Surrogate-model predictions

{"formula": "α-quartz GeO2", "sg": "P3121", "case": "Zn replacing a Ge atom beside a Te_O substitution", "xc": "ML-HSE06", "binding energy for all-neutral constituents [eV]": 3.58}
{"formula": "wurtzite AlN", "case": "nearest-neighbor pair of an extra, interstitial N atom and a Mg atom occupying an Al site", "xc": "ML-estimated HSE06", "binding energy for all-neutral constituents [eV]": 2.57}
{"formula": "sinoite (Si2N2O)", "case": "Ge on Si's site next to P on Si's site", "xc": "estimated HSE06", "binding energy (positive if they attract) (Fermi level at the valence band's top) [eV]": 0.12}
{"formula": "zinc-blende GaSb", "case": "beryllium in place of one gallium atom next to cadmium in place of one gallium atom", "xc": "ML-predicted HSE06", "fixed-charge binding energy for Be_Ga(-1) + Cd_Ga(-1) → Be_Ga–Cd_Ga(-2) [eV]": -0.19}
{"formula": "monoclinic ZrO2", "sg": "P21/c", "case": "Al_Zr-W_Zr pair", "xc": "ML-estimated HSE06", "binding energy (Fermi level at the host's own trapped hole's level) [eV]": 0}
{"formula": "bixbyite In2O3", "case": "C_In-Li_In complex", "xc": "ML-estimated HSE06", "Fermi-level-dependent binding energy at the host's own trapped hole's level [eV]": 1.03}
{"formula": "C", "sg": "Fd-3m", "case": "complex of the N interstitial and the H interstitial at nearest-neighbour separation", "xc": "ML-HSE06", "binding energy (positive if they attract) (H_i(0) + N_i(-1) → H_i–N_i(-1)) [eV]": 2.3}
{"formula": "anatase (TiO2)", "case": "C on O's site next to interstitial O", "xc": "ML-predicted HSE06", "pair binding energy (C_O(0) + O_i(-2) → C_O–O_i(-2)) [eV]": 1.2}
{"formula": "rock-salt MgO", "case": "As on the Mg sublattice adjacent to substitutional C on the Mg site", "xc": "ML-predicted HSE06", "reaction energy gain for As_Mg(+3) + C_Mg(+2) → As_Mg–C_Mg(+5) [eV]": -0.64}
{"formula": "tetragonal SrTiO3", "case": "Sr vacancy immediately neighbouring the W-on-Sr substitution", "xc": "estimated HSE06", "binding energy associated with W_Sr(+1) + v_Sr(-2) → W_Sr–v_Sr(-1) [eV]": 0.14}
{"formula": "rutile SnO2", "case": "F_O substitution next to substitutional Se on the O sublattice", "xc": "ML-HSE06", "fixed-charge binding energy (q = +5) [eV]": -0.92}
{"formula": "zinc-blende InP", "case": "interstitial Cr as a nearest neighbour of an interstitial P atom", "xc": "ML-estimated HSE06", "complex binding energy with E_F at the conduction band's bottom [eV]": 1.07}
{"formula": "zircon, ZrSiO4", "case": "Zr on the O sublattice and one Ca atom in place of a host Zr atom side by side", "xc": "estimated HSE06", "charge-neutral pair binding energy [eV]": 7.87}
{"formula": "α-Al2O3", "case": "calcium replacing an aluminum atom paired with cadmium replacing an aluminum atom", "xc": "ML-predicted HSE06", "energy gain upon Ca_Al(+1) + Cd_Al(+1) → Ca_Al–Cd_Al(+2) [eV]": 0.33}
{"formula": "monoclinic HfO2", "case": "Li interstitial next to an extra, interstitial Ni atom", "xc": "estimated HSE06", "stabilization energy of the pair in Li_i(+1) + Ni_i(+1) → Li_i–Ni_i(+2) [eV]": -0.13}
{"formula": "cubic Y2O3", "sg": "Ia-3", "case": "nearest-neighbour pair of the Sn-on-Y substitution and one N atom in place of a host O atom", "xc": "estimated HSE06", "binding energy of the complex formed via N_O(0) + Sn_Y(+1) → N_O–Sn_Y(+1) [eV]": 0.71}
{"formula": "zinc-blende GaAs", "sg": "F-43m", "case": "Be on Ga's site next to Y on Ga's site", "xc": "surrogate HSE06", "energy lowering upon pairing, Be_Ga(-1) + Y_Ga(0) → Be_Ga–Y_Ga(-1) [eV]": 0.13}
{"formula": "β-Ga2O3", "case": "C_O-F_i pair", "xc": "surrogate HSE06", "binding energy of the complex formed via C_O(+4) + F_i(0) → C_O–F_i(+4) [eV]": 1.59}
{"formula": "zinc-blende GaP", "case": "Br at a P site paired with Mo on the Ga site", "xc": "ML-estimated HSE06", "energy gain upon Br_P(+2) + Mo_Ga(0) → Br_P–Mo_Ga(+2) [eV]": 0.47}
{"formula": "2H-WS2", "sg": "P63/mmc", "case": "complex of a F atom occupying a S site and an extra, interstitial Li atom", "xc": "ML-predicted HSE06", "binding energy of the pair in charge state 0 [eV]": 0.8}
{"formula": "wurtzite GaN", "sg": "P63mc", "case": "1NN complex of an extra Cl atom between lattice sites with the C interstitial", "xc": "ML-HSE06", "reaction energy gain for C_i(+1) + Cl_i(+1) → C_i–Cl_i(+2) [eV]": 0.44}
{"formula": "Hf0.5Zr0.5O2 in hafnia's polar orthorhombic form, with Hf and Zr in alternate (001) planes", "case": "nearest-neighbor pair of Cd substituting for Zr and an Al atom occupying a Hf site", "xc": "ML-HSE06", "neutral-state association energy [eV]": 1.08}
{"formula": "crystalline InGaZnO4, with Ga and Zn ordered in rows", "case": "Cd_Ga-Sb_Ga complex", "xc": "ML-predicted HSE06", "complex binding energy for total charge +1 [eV]": 0.8}
{"formula": "diamond cubic Si", "sg": "Fd-3m", "case": "interstitial Cl next to interstitial vanadium (V, which isn't a vacancy)", "xc": "ML-predicted HSE06 hybrid DFT", "binding energy Eb (> 0 is attractive) for (Cl_i-vanadium_i)⁺¹ from Cl_i⁺¹ + vanadium_i⁰ [eV]": 1.07}